Estimates, from a fitted model

compound | ML-estimated heat conductivity [W/(cm K)]
Be<sub>1.97</sub>Zn<sub>0.03</sub>SiO<sub>4</sub> (R-3, rhombohedral): 0.16
Ba<sub>3</sub>SbAs: 0.0079
YCl<sub>3</sub>O<sub>12</sub>: 0.022
RbBaBr<sub>3</sub>: 0.0074
ordered Ba<sub>0.5</sub>Ca<sub>1.5</sub>Ge: 0.012
HLiO<sub>3</sub>: 0.021
Cu<sub>3</sub>PtSe<sub>4</sub>: 0.061
Mg(InTe<sub>2</sub>)<sub>2</sub>: 0.014